All values below are estimates from a machine-learned model of what the named method would give, not calculations or measurements. Some random noise has been added.

The estimated r2SCAN+rVV10 prediction for the relaxed separation energy per unit area of a layer of Sn(100) on a substrate of ZrO2(110) (polar orthorhombic hafnia structure) with 9.9e14 atoms/cm² of P sandwiched between them (remark: this method failed a lab check: a work of adhesion's change between two substrates) is 0.9 J/m2.
This section concerns a single Pt interstitial at the interface of amorphous Tb2O3 on Si(001) (remark: an idealized interface; a learned potential made the glass), whose dopant segregation energy (positive if the dopant prefers the semiconductor interior to every interface site) in estimated r2SCAN is -1.4 eV.
Within the estimated HSE06 approximation, the pair stabilization energy (energy saved by combining two neutral defects into a neutral complex) for a pair of adjacent defects in GaAs (F-43m) comprising an interstitial S atom and Br occupying one As site takes the value about 1.3 eV.
For a system consisting of the first-neighbour pair formed by Cr at a site normally held by Ge and Cr substituting for Ge in germanium, the estimated HSE06 pair binding energy (energy of the isolated neutral defects minus that of the neutral pair) is 2.2 eV.
This section concerns S at a site normally held by Si in the interfacial region of NbGe2/Si(110) (remark: an idealized interface), whose segregation energy (minimum dopant energy over interface sites minus its energy within the semiconductor) in estimated r2SCAN is about -2.0 eV.
For Pd(111) on BaO-ended BaSnO3(001) (cubic perovskite structure) with a sheet density of 6.9e14 F atoms per cm² trapped beneath the film (remark: not checked against measurements), estimated r2SCAN gives the work of separation after relaxation as about 0.6 J/m2.
The segregation energy per atom (most stable interface position minus a position inside the semiconductor) for one N atom in an interstitial position placed at the NbAl3-on-Si(001) interface (remark: an idealized interface), according to estimated r2SCAN, is about -1.8 eV.
The estimated r2SCAN+rVV10 functional places the work of adhesion (energy per area to part the interface into relaxed surfaces, leaving the impurity where the energy is lower) for the Sn(100)/Ti-ended Ti3SiC2(0001) (312 MAX structure) stack with 1.10 ML of B between the layers (remark: this method has passed no lab check, and failed one on pairs that react) at 2.0 J/m².
For reference, the estimated HSE06 neutral complex binding energy for an interstitial Hf atom paired with a single Ge atom replacing C at nearest-neighbour distance in C is 1.3 eV.
If estimated r2SCAN is used for substitutional As at the interface of SiGe(001) with an overlayer of Cr3Si (remark: an idealized interface), the resulting bulk-to-interface transfer energy (dopant energy at the best interface site minus that in the semiconductor) is -0.8 eV.
The estimated r2SCAN number for the segregation energy (final minus initial energy as the dopant leaves the semiconductor interior for the best interface site) of the Zr5Ge3/Si(001) heterointerface hosting As occupying one Si site (remark: an idealized interface) is -1.3 eV.
System: the Al_i defect in the first coordination shell of an extra Pt atom between lattice sites in silicon (remark: all defects neutral); functional: estimated HSE06; binding energy: 1.1 eV.
Note that the estimated HSE06 neutral-state binding energy for the Li_i defect and interstitial Zn side by side in Si (Fd-3m) is about 0.7 eV.
The estimated HSE06 functional places the interstitial trapping energy for an extra C atom between lattice sites added to the vacancy-dopant cluster Te3V in silicon (remark: all defects neutral) at about 0.9 eV.
Density functional theory with estimated HSE06 puts the pair binding energy (neutral charge states, negative if unbound) for the 1NN complex of the Se monovacancy with the Hf_W substitutional defect in monolayer WSe2 at 0.98 eV.
The estimated HSE06 number for the incremental binding energy (separate cluster and interstitial minus the combined complex, all neutral) of a single Mg3V defect in germanium with interstitial Nb attached is 2.41 eV.
For reference, the estimated r2SCAN interfacial dopant segregation energy for Sb on the Si sublattice at an interface site in the Mo (bcc)/SiGe(110) stack (remark: an idealized interface) is about -0.8 eV.
The binding energy (cost of moving the two defects far apart, all species neutral) that estimated HSE06 assigns to a defect pair in orthorhombic Si2N2O with substitutional Bi on the O site next to substitutional Ga on the Si site is 1.8 eV.
